Compound, Symmetry, Case, Theory, VBM depth below vacuum [eV]
In2S3, Pnma, "(101) surface, from the bulk band edges", ML-hybrid DFT (HSE06), 6.76
half-Heusler AsCoHf(331) surface, -, from the bulk band edges, ML-hybrid DFT (HSE06), 4.44